The numbers that follow are not calculations or measurements: all are machine-learned estimates of what the specified method would give. Some random noise has been added.

Density functional theory with ML-predicted r2SCAN puts the segregation energy per dopant atom for a single Ru interstitial at the plane of contact between GdSi2 and Si(001) (remark: an idealized interface) at about -3.2 eV.
In ML-predicted r2SCAN, the energy of segregation (dopant at the optimal interface site minus dopant in the semiconductor) associated with a substitutional As atom at the plane of contact between Hf4CuSi4 and Si(001) (remark: an idealized interface) is -1.16 eV.
For the F_i defect at the interface of amorphous Ca0.8Ge0.2O1.2 on SiGe(001) (remark: an idealized interface; a learned potential made the glass), the segregation energy at the ML-predicted r2SCAN level of theory is -1.82 eV.
For the interfacial dopant segregation energy for one Te atom in place of a host Si atom in the interfacial region of Ru/SiGe(001) (remark: an idealized interface), the ML-predicted r2SCAN value is -1.7 eV.
Turning to substitutional Be at the interface of In on Ge(110) (remark: an idealized interface), the ML-predicted r2SCAN segregation energy (dopant energy at the best interface site minus that inside the semiconductor) amounts to about -0.48 eV.
Our ML-predicted r2SCAN estimate of the dopant segregation energy (best interface site relative to the semiconductor interior, negative if the interface is preferred) for the TiNi2Ga/Si(001) interface with Al on the Si sublattice (remark: an idealized interface) is about -1.15 eV.
For reference, the ML-predicted r2SCAN segregation energy per dopant atom for an interstitial Cl atom at the buried interface of ZrGe (FeB type)-covered Si(001) (remark: an idealized interface) is about -3.36 eV.
Within ML-predicted r2SCAN, the interfacial dopant segregation energy for Au at an interstitial site at the interface between Na and Si(001) (remark: an idealized interface) comes to -3.1 eV.
Estimated bulk-to-interface transfer energy (dopant energy at the best interface site minus that in the semiconductor) for the Ru interstitial at the buried interface of Gd3Si5-covered Ge(110) (remark: an idealized interface) (ML-predicted r2SCAN): -5.04 eV.
The ML-predicted r2SCAN number for the interface segregation energy (referenced to the dopant inside the semiconductor, negative if the best interface site attracts it) of Al substituting for Ge at the junction of TiSi (FeB type) and Ge(110) (remark: an idealized interface) is -0.9 eV.
For reference, the ML-predicted r2SCAN bulk-to-interface segregation energy for an interface between amorphous Hf0.7Al0.3O1.59N0.18 and SiGe(001) containing the Ag_i defect (remark: an idealized interface; a learned potential made the glass) is about -1.7 eV.
With ML-predicted r2SCAN, the dopant segregation energy (positive if the dopant prefers the semiconductor interior to every interface site) for F at an interstitial site at the Si(110) face beneath a layer of Sr5Ge3 (remark: an idealized interface) is -3.87 eV.
As for the S interstitial in the interfacial region of Nb3Pt (relaxed from COD 1538015)/Si(001) (remark: an idealized interface), the interface segregation energy (lowest-energy interface site minus semiconductor bulk site) with ML-predicted r2SCAN comes out at -2.5 eV.
In ML-predicted r2SCAN, the dopant segregation energy (best interface site relative to the semiconductor interior, negative if the interface is preferred) associated with one B atom in place of a host Si atom at an interface site in the NiAs/SiGe(001) stack (remark: an idealized interface) is about -0.42 eV.
Next is the amorphous AlO1.29N0.14/Si(001) interface with substitutional B on the Si site (remark: an idealized interface; a learned potential made the glass), where ML-predicted r2SCAN puts the solute segregation energy (energy with the dopant at its preferred interface site less that with it in the semiconductor) at -0.64 eV.
Q: What is the ML-predicted r2SCAN bulk-to-interface segregation energy for an interstitial H atom at the interface of ScCu2Ga on Ge(001) (remark: an idealized interface)? A: -0.7 eV.
System: the Hf/SiGe(001) heterointerface hosting Mg substituting for Si (remark: an idealized interface); functional: ML-predicted r2SCAN; interface segregation energy: -2.7 eV.
Checked the ML-predicted r2SCAN segregation energy per dopant atom for one B atom in place of a host Si atom at the interface of Si(001) with an overlayer of Tl (remark: an idealized interface) and got about -0.4 eV.
